Rough figures, taken from calculations and perturbed at random.

For a system consisting of a complex of interstitial lithium and a strontium atom occupying a hafnium lattice site in monoclinic hafnium oxide (P21/c) (remark: some electrons of Li_i(-1) may be the host's own), the approximate hybrid DFT (HSE06) binding energy of the complex for Fermi energy at the conduction band edge (energy cost of separating the pair) is 0.21 eV.
Note on a complex of a lithium atom occupying a zinc lattice site and an indium atom occupying a zinc lattice site in zinc-blende ZnSe (F-43m): binding energy of the complex for neutral defects (energy cost of separating the pair) with approximate hybrid DFT (HSE06) is 2.86 eV.
In the approximate PBE0 description of a complex of interstitial hydrogen and a hafnium-site vacancy in ordered Hf0.5Zr0.5O2 (Pc, an ordered alloy) (remark: v_Hf–H_i(-5) may not be converged), the transition level (3-/5-) above Ev is about 5.3 eV.
According to approximate hybrid DFT (HSE06), the electron barrier from GaN into AlN for the AlN-on-GaN(0001) heterointerface equals about 1.42 eV.
The impurity energy in bulk germanium relative to bulk silicon obtained with approximate hybrid DFT (HSE06) for the Ge/Si(111) heterojunction with Ga on an interfacial Ge or Si site (1.95×10¹⁴ per cm²) is about -0.62 eV.
The work of separation W_sep without relaxation for the a-HfO2/crystalline TiW interface, with 2 O/nm² at the interface (remark: a learned potential made the glass), according to approximate DFT (r2SCAN), is about 3.13 J/m2.
System: a complex of an oxygen-site vacancy and a fluorine atom occupying an oxygen lattice site in bixbyite scandium oxide; functional: approximate PBE0; binding energy of the complex for F_O^- + V_O^0 -> (F_O–V_O)^- (energy cost of separating the pair): about -0.38 eV.
Applied to diffusion of beryllium-site titanium via beryllium vacancies in wurtzite beryllium oxide (charge state 0), approximate DFT (r2SCAN) gives the ΔEm for migration in the (0 0 1) plane as about 2.6 eV.
The ideal work of separation (unrelaxed) for a TaSe2 contact to ML MoS2, according to approximate r²SCAN+rVV10, is about 0.09 J/m2.
The hole barrier from MoTe2 into BiTeCl obtained with approximate r²SCAN+rVV10 with HSE06 band edges for the BiTeCl/MoTe2 vdW heterojunction (remark: unreliable, as it has next to no gap; this method failed a lab check: barrier for holes) is 2.1 eV.
Approximate hybrid DFT (HSE06) ΔEm for migration in the (0 0 1) plane for Hf_i diffusion in wurtzite zinc oxide (charge state +4): about 2.1 eV.
With exchange and correlation described by approximate PBE0, the donor level (+/0) above Ev for a complex of a gallium atom occupying an indium lattice site and a gallium atom occupying an indium lattice site in bixbyite indium oxide (Ia-3) is 1.1 eV.
The hole barrier from Al0.3125Ga0.6875As0.875P0.125 into Al0.25Ga0.75As obtained with approximate HSE06 + spin-orbit coupling for the Al0.3125Ga0.6875As0.875P0.125/AlxGa1−xAs (x = 0.25) interface grown on GaAs(110) is about -0.3 eV.
For Al0.1875Ga0.8125As/Ge on GaAs(110) (remark: this method failed a lab check: barrier for electrons), approximate HSE06 + spin-orbit coupling gives the electron barrier from Al0.1875Ga0.8125As into Ge as -0.3 eV.
Checked the approximate r²SCAN+rVV10 with HSE06 band edges electron barrier from BaTiO3 into Ag2ZnSnS4 for an I-42m Ag2ZnSnS4 (001)/P4mm BaTiO3 (100) stack and got about -1.10 eV.
Density functional theory with approximate r²SCAN+rVV10 with HSE06 band edges puts the hole barrier from MoSi2N4 into GaSe for GaSe on MoSi2N4 (remark: this method failed a lab check: barrier for holes) at about 0.49 eV.
